Machine-learning estimates.

ML-r2SCAN+rVV10 run on tetragonal Ba2SF2 in I4/mmm, T/K = 300 finished: 100 × κ_C/(κ_P + κ_C) = 3
ML-DFT-r2SCAN run on triclinic Sc11Cu6Rh26 in P-1 finished: ε′(633 nm) = -9
ML-DFT-r2SCAN run on monoclinic Ca2Cu7Ga3 in P2/m finished: interband contribution to ε_2 at 0.5 eV = 99
ML-DFT-r2SCAN run on orthorhombic AgRh5Mg2 in Pbam finished: DOS at E_F = 0.9 per eV per atom
ML-r2SCAN+U run on triclinic FeP2O6 in P1 finished: vibrational contribution to the free energy at 100 K = 95 meV per atom
ML-DFT-r2SCAN run on cubic Au6FePt in Pm-3 finished: magnon band width = 42 meV
ML-DFT-r2SCAN run on hexagonal Pd2SnW in P-6m2 finished: product of resistivity and electron mean free path along the least favourable axis = 17 ×10⁻¹⁶ Ω m²
ML-DFT-r2SCAN run on Ti3Ru2Pd2 in C2/m finished: ε′(633 nm) = 11